Estimates, from a fitted model

Columns: ML-estimated enthalpy of formation from the elements [eV atom⁻¹]; ML-estimated melting point [K]; ML-estimated compression modulus [gigapascals]; ML-estimated average atomic volume [Å³/atom]
La3Tl2PtI13: -1.25 818 15 42
Mn0.8Co0.2O2 (manganese cobalt oxide) (space group No. 136): -1.76 1622 190 9.5
TiSiCu2: -0.38 1472 140 13.1
RbVO2F2: -2.72 755 30 15.9
PbS2 (lead sulfide): -0.36 1021 56 24
intermetallic HfAu: -0.59 2119 160 19.1
Ag2NaCoF6 (silver sodium cobalt fluoride): -1.93 813 51 13.2
CsYbF4 (cesium ytterbium fluoride): -3.87 1294 42 18.2